Approximate values from a learned model for real and hypothetical materials (not first-principles results):

At the ML-HSE06 + spin-orbit coupling level, the In0.1875Al0.375Ga0.4375As/CdSSe (Se content 87.5%) heterojunction, coherently strained to (001)-oriented Zn0.625Cd0.375Se (remark: this method failed a lab check) shows a conduction band discontinuity ΔE_c (positive if higher in CdS0.125Se0.875) of -0.7 eV.
At the ML-HSE06 + spin-orbit coupling level, the GaAsSb (Sb content 31.25%)/SiGe (Ge content 68.75%) heterojunction, coherently strained to (001)-oriented AlAs (remark: this method failed a lab check) shows a conduction band discontinuity ΔE_c (positive if higher in Si0.3125Ge0.6875) of -0.1 eV.
At the ML-HSE06 + spin-orbit coupling level, the InGaAs (In content 62.5%)/InAlP (In content 75%) heterojunction, coherently strained to (001)-oriented GaAs (remark: this method failed a lab check) shows a conduction band discontinuity ΔE_c (positive if higher in In0.75Al0.25P) of 0.7 eV.
At the ML-HSE06 + spin-orbit coupling level, GaAs/Si0.9375Sn0.0625 on GaAs(001) (remark: this method failed a lab check) shows a conduction band discontinuity ΔE_c (positive if higher in Si0.9375Sn0.0625) of -0.5 eV.
At the ML-HSE06 + spin-orbit coupling level, the In0.25Ga0.75As0.6875Sb0.3125/AlSb heterojunction, coherently strained to (001)-oriented GaSb (remark: this method failed a lab check) shows a conduction band discontinuity ΔE_c (positive if higher in AlSb) of 1.1 eV.
According to ML-HSE06 + spin-orbit coupling, GaP/GaAs on Si0.875Ge0.125(001) (remark: this method failed a lab check) has a conduction band discontinuity ΔE_c (positive if higher in GaAs) of 0.0 eV.
At the ML-HSE06 + spin-orbit coupling level, AlAs0.3125Sb0.6875/In0.3125Al0.6875As0.375Sb0.625 on GaSb(001) (remark: this method failed a lab check) shows a conduction band discontinuity ΔE_c (positive if higher in In0.3125Al0.6875As0.375Sb0.625) of 0.0 eV.
According to ML-HSE06 + spin-orbit coupling, the GaAsSb (Sb content 62.5%)/AlGaSb (Al content 6.25%) heterojunction, coherently strained to (110)-oriented InP (remark: this method failed a lab check) has a conduction band discontinuity ΔE_c (positive if higher in Al0.0625Ga0.9375Sb) of 0.1 eV.
According to ML-HSE06 + spin-orbit coupling, the ZnCdSe (Zn content 18.75%)/ZnMgSe (Zn content 25%) heterojunction, coherently strained to (001)-oriented InP (remark: this method failed a lab check) has a conduction band discontinuity ΔE_c (positive if higher in Zn0.25Mg0.75Se) of 1.0 eV.
According to ML-HSE06 + spin-orbit coupling, the AlAsSb (Sb content 18.75%)/In0.5Al0.5As0.625P0.375 heterojunction, coherently strained to (110)-oriented In0.3125Al0.6875As (remark: this method failed a lab check) has a conduction band discontinuity ΔE_c (positive if higher in In0.5Al0.5As0.625P0.375) of 0.0 eV.
According to ML-HSE06 + spin-orbit coupling, Al0.3125Ga0.6875As/In0.1875Ga0.8125As on AlAs0.375P0.625(001) (remark: this method failed a lab check) has a conduction band discontinuity ΔE_c (positive if higher in In0.1875Ga0.8125As) of -0.4 eV.
According to ML-HSE06 + spin-orbit coupling, the AlAsSb (Sb content 68.75%)/In0.0625Al0.9375As0.3125Sb0.6875 heterojunction, coherently strained to (001)-oriented GaSb (remark: this method failed a lab check) has a conduction band discontinuity ΔE_c (positive if higher in In0.0625Al0.9375As0.3125Sb0.6875) of 0.1 eV.
At the ML-HSE06 + spin-orbit coupling level, the InAsP (P content 68.75%)/CdMgS (Cd content 50%) heterojunction, coherently strained to (110)-oriented GaAs (remark: this method failed a lab check) shows a conduction band discontinuity ΔE_c (positive if higher in Cd0.5Mg0.5S) of 0.3 eV.
At the ML-HSE06 + spin-orbit coupling level, the AlGaP (Al content 81.25%)/AlAs heterojunction, coherently strained to (001)-oriented GaAs (remark: this method failed a lab check) shows a conduction band discontinuity ΔE_c (positive if higher in AlAs) of 0.3 eV.
At the ML-HSE06 + spin-orbit coupling level, In0.8125Ga0.1875As0.9375Sb0.0625/In0.5Al0.5P on GaP(001) (remark: this method failed a lab check) shows a conduction band discontinuity ΔE_c (positive if higher in In0.5Al0.5P) of 0.5 eV.
According to ML-HSE06 + spin-orbit coupling, the Ge/InAlAs (In content 56.25%) heterojunction, coherently strained to (001)-oriented Ge (remark: this method failed a lab check) has a conduction band discontinuity ΔE_c (positive if higher in In0.5625Al0.4375As) of 0.0 eV.
According to ML-HSE06 + spin-orbit coupling, the Hg0.125Zn0.4375Cd0.4375S0.4375Te0.5625/Zn0.125Mg0.875S0.125Se0.875 heterojunction, coherently strained to (001)-oriented Zn0.5625Mg0.4375Te (remark: this method failed a lab check) has a conduction band discontinuity ΔE_c (positive if higher in Zn0.125Mg0.875S0.125Se0.875) of 0.7 eV.
At the ML-HSE06 + spin-orbit coupling level, the In0.75Ga0.25As0.8125Sb0.1875/InP heterojunction, coherently strained to (001)-oriented InAs (remark: this method failed a lab check) shows a conduction band discontinuity ΔE_c (positive if higher in InP) of 0.4 eV.
At the ML-HSE06 + spin-orbit coupling level, the Hg0.125Zn0.875S0.1875Se0.8125/GaAs heterojunction, coherently strained to (001)-oriented GaAs (remark: this method failed a lab check) shows a conduction band discontinuity ΔE_c (positive if higher in GaAs) of 0.1 eV.
According to ML-HSE06 + spin-orbit coupling, the AlGaAs (Al content 56.25%)/GaAs heterojunction, coherently strained to (001)-oriented Al0.875Ga0.125As (remark: this method failed a lab check) has a conduction band discontinuity ΔE_c (positive if higher in GaAs) of -0.3 eV.
According to ML-HSE06 + spin-orbit coupling, the AlGaSb (Al content 62.5%)/CdSTe (Te content 75%) heterojunction, coherently strained to (001)-oriented CdTe (remark: this method failed a lab check) has a conduction band discontinuity ΔE_c (positive if higher in CdS0.25Te0.75) of -0.5 eV.
At the ML-HSE06 + spin-orbit coupling level, the GaAsP (P content 6.25%)/In0.25Al0.5Ga0.25As0.0625P0.9375 heterojunction, coherently strained to (001)-oriented GaAs (remark: this method failed a lab check) shows a conduction band discontinuity ΔE_c (positive if higher in In0.25Al0.5Ga0.25As0.0625P0.9375) of 0.0 eV.
At the ML-HSE06 + spin-orbit coupling level, the InAsP (P content 62.5%)/In0.25Al0.75As0.8125Sb0.1875 heterojunction, coherently strained to (001)-oriented GaAs0.375Sb0.625 (remark: this method failed a lab check) shows a conduction band discontinuity ΔE_c (positive if higher in In0.25Al0.75As0.8125Sb0.1875) of 0.7 eV.
At the ML-HSE06 + spin-orbit coupling level, the Si/InGaP (In content 68.75%) heterojunction, coherently strained to (001)-oriented GaAs (remark: this method failed a lab check) shows a conduction band discontinuity ΔE_c (positive if higher in In0.6875Ga0.3125P) of 0.6 eV.
According to ML-HSE06 + spin-orbit coupling, the InAs/In0.3125Al0.6875As0.8125Sb0.1875 heterojunction, coherently strained to (001)-oriented InP (remark: this method failed a lab check) has a conduction band discontinuity ΔE_c (positive if higher in In0.3125Al0.6875As0.8125Sb0.1875) of 1.0 eV.
At the ML-HSE06 + spin-orbit coupling level, the InAsP (P content 50%)/In0.5625Ga0.4375As0.0625P0.9375 heterojunction, coherently strained to (001)-oriented GaAs (remark: this method failed a lab check) shows a conduction band discontinuity ΔE_c (positive if higher in In0.5625Ga0.4375As0.0625P0.9375) of 0.5 eV.
At the ML-HSE06 + spin-orbit coupling level, the InAsSb (Sb content 43.75%)/Hg0.5Zn0.4375Cd0.0625S heterojunction, coherently strained to (001)-oriented ZnSe (remark: this method failed a lab check) shows a conduction band discontinuity ΔE_c (positive if higher in Hg0.5Zn0.4375Cd0.0625S) of -0.2 eV.
According to ML-HSE06 + spin-orbit coupling, the Zn0.125Cd0.875S0.1875Se0.5Te0.3125/InGaAs (In content 75%) heterojunction, coherently strained to (001)-oriented Hg0.6875Zn0.3125Se (remark: this method failed a lab check) has a conduction band discontinuity ΔE_c (positive if higher in In0.75Ga0.25As) of -0.4 eV.
At the ML-HSE06 + spin-orbit coupling level, the AlGaAs (Al content 56.25%)/AlAsSb (Sb content 12.5%) heterojunction, coherently strained to (110)-oriented Al0.875Ga0.125P0.6875Sb0.3125 (remark: this method failed a lab check) shows a conduction band discontinuity ΔE_c (positive if higher in AlAs0.875Sb0.125) of -0.3 eV.
According to ML-HSE06 + spin-orbit coupling, the SiGe (Ge content 78.125%)/SiGe (Ge content 65.625%) heterojunction, coherently strained to (001)-oriented Si (remark: this method failed a lab check) has a conduction band discontinuity ΔE_c (positive if higher in Si0.34375Ge0.65625) of 0.0 eV.
At the ML-HSE06 + spin-orbit coupling level, the Hg0.3125Zn0.6875S0.3125Se0.6875/HgMgSe (Hg content 62.5%) heterojunction, coherently strained to (110)-oriented Ge (remark: this method failed a lab check) shows a conduction band discontinuity ΔE_c (positive if higher in Hg0.625Mg0.375Se) of -0.4 eV.
According to ML-HSE06 + spin-orbit coupling, the In0.125Ga0.875As0.6875Sb0.3125/SiGe (Ge content 50%) heterojunction, coherently strained to (110)-oriented Si0.93Ge0.07 (remark: this method failed a lab check) has a conduction band discontinuity ΔE_c (positive if higher in Si0.5Ge0.5) of 0.1 eV.